These calculated values have been blurred a little, so none is exact

approximate HSE06 hybrid DFT run on baddeleyite-type HfO2, Y at the Hf position adjacent to S at the O position (remark: a level of S_O–Y_Hf may be missing) finished: association energy (S_O[+2] + Y_Hf[-1] ⇌ (S_O–Y_Hf)[+1], positive = bound) = 0.63 eV
approximate HSE06 hybrid DFT run on beta-Ga2O3 (space group C2/m), Cl on O's site next to S on O's site (remark: Cl_O–S_O(+5) may not be converged) finished: trap level Et − Ev (+5/+3) = 0.87 eV
approximate HSE06 hybrid DFT run on romarchite (SnO), Y at the Sn position adjacent to K at the Sn position finished: association energy (K_Sn[-1] + Y_Sn[+1] ⇌ (K_Sn–Y_Sn)[0], positive = bound) = 0.28 eV
approximate HSE06 hybrid DFT run on HfZrO4 (space group Pc), C on O's site next to W on Hf's site, an ordered alloy finished: association energy (neutral pair from neutral constituents, positive = bound) = 3.83 eV
approximate HSE06 hybrid DFT run on HfSiO4 (space group I41/amd), La at the Hf position adjacent to Al at the Si position (remark: Al_Si–La_Hf can rearrange into a lower defect) finished: association energy (Al_Si[0] + La_Hf[+1] ⇌ (Al_Si–La_Hf)[+1], positive = bound) = -0.3 eV
approximate HSE06 hybrid DFT run on InGaZnO4 (space group P2/m), O monovacancy adjacent to Sn at the In position, an ordered alloy finished: association energy (neutral pair from neutral constituents, positive = bound) = -0.02 eV
approximate HSE06 hybrid DFT run on CdTe, Te monovacancy adjacent to Na at the Cd position finished: association energy (p-type limit, EF = Ev, positive = bound) = 1.3 eV
approximate HSE06 hybrid DFT run on 2H-MoS2 (space group P63/mmc), vacancy of Mo next to a vacancy of S finished: association energy (V_Mo[-1] + V_S[-1] ⇌ (V_Mo–V_S)[-2], positive = bound) = 2.03 eV
approximate HSE06 hybrid DFT run on MgO (space group Fm-3m), N on O's site next to a vacancy of Mg (remark: N_O–v_Mg can rearrange into a lower defect) finished: association energy (N_O[-1] + V_Mg[-2] ⇌ (N_O–V_Mg)[-3], positive = bound) = -1.44 eV
approximate HSE06 hybrid DFT run on bromellite (BeO), Be monovacancy adjacent to Li at the Be position (remark: Li_Be–v_Be(+1) can rearrange into a lower defect; Li_Be–v_Be can rearrange into a lower defect) finished: association energy (Li_Be[0] + V_Be[+1] ⇌ (Li_Be–V_Be)[+1], positive = bound) = 0.04 eV
approximate r2SCAN meta-GGA run on TiO2 (space group I41/amd), diffusion of Ti-site Sr via Ti vacancies, anatase, q = -6 (remark: The guest and the vacancy have formal charges of one sign, so they may repel, and be kept together only by the definition) finished: ΔEm ([1 0 0] direction) = 2.08 eV
approximate HSE06 hybrid DFT run on tetragonal GeO2, Ga at the Ge position adjacent to Ga at the Ge position finished: association energy (Ga_Ge[0] + Ga_Ge[0] ⇌ (Ga_Ge–Ga_Ge)[0], positive = bound) = 0.17 eV
approximate HSE06 hybrid DFT run on wurtzite GaN (space group P63mc), O on N's site next to O on N's site finished: association energy (neutral pair from neutral constituents, positive = bound) = 0.05 eV
approximate HSE06 hybrid DFT run on bixbyite In2O3 (space group Ia-3), Hf on In's site next to Mo on In's site finished: association energy (Hf_In[+1] + Mo_In[+1] ⇌ (Hf_In–Mo_In)[+2], positive = bound) = -0.39 eV
approximate HSE06 hybrid DFT run on monoclinic ZrO2, Zr monovacancy adjacent to Ta at the Zr position (remark: the host may rearrange around Ta_Zr–v_Zr(+1); the host may rearrange around v_Zr(0); v_Zr can rearrange into a lower defect) finished: association energy (Ta_Zr[+1] + V_Zr[0] ⇌ (Ta_Zr–V_Zr)[+1], positive = bound) = 0.55 eV
approximate HSE06 hybrid DFT run on 3C-SiC (space group F-43m), B on C's site next to O on C's site finished: association energy (neutral pair from neutral constituents, positive = bound) = 1.85 eV
approximate HSE06 hybrid DFT run on ZnO, N at the O position adjacent to Li at the Zn position (remark: Li_Zn probably holds its hole too weakly here) finished: association energy (Li_Zn[-1] + N_O[0] ⇌ (Li_Zn–N_O)[-1], positive = bound) = -0.35 eV
approximate HSE06 hybrid DFT run on alpha-quartz SiO2 (space group P3221), C on O's site next to C on Si's site (remark: C_O–C_Si(-2) has rearranged away from the named sites) finished: association energy (C_O[-2] + C_Si[0] ⇌ (C_O–C_Si)[-2], positive = bound) = 1.28 eV
approximate HSE06 hybrid DFT run on rutile SnO2, In at the Sn position adjacent to Al at the Sn position finished: trap level Et − Ev (-1/-2) = 1.81 eV
approximate r2SCAN meta-GGA run on Nb (space group Im-3m), Au migration by the vacancy mechanism, bcc, on Nb's site, paired with a vacancy of Nb finished: E_mig for 3D diffusion = 1.03 eV
approximate HSE06 hybrid DFT run on InP, Zn at the In position adjacent to Be at the In position (remark: the host may rearrange around Be_In–Zn_In(0)) finished: association energy (Be_In[-1] + Zn_In[-1] + 2 h⁺ ⇌ (Be_In–Zn_In)[0], positive = bound) = 0.45 eV
approximate HSE06 hybrid DFT run on 2H-WS2 (space group P63/mmc), Nb on W's site next to a vacancy of W finished: trap level Et − Ev (-1/-2) = 0.77 eV
approximate r2SCAN meta-GGA run on Si3N4 (space group P63/m), migration of the As interstitial, β-phase, q = +1 finished: ΔEm ([0 0 1] direction) = 0.46 eV
approximate HSE06 hybrid DFT run on AlN, migration of the Si interstitial, q = +4 (remark: r2SCAN's barrier changed by +0.40 eV from the smaller supercell to the larger, so it may not be converged in the cell's size) finished: energy barrier for migration within the (0 0 1) plane = 3.3 eV